VNiAl2As2 [Pmc21]
functional: ML-DFT (r2SCAN)
density ρ: 5.6 g/cc

LiInGeTe4 [I-4]
functional: ML-r2SCAN and r2SCAN+rVV10
αe: 37 Å³ per formula unit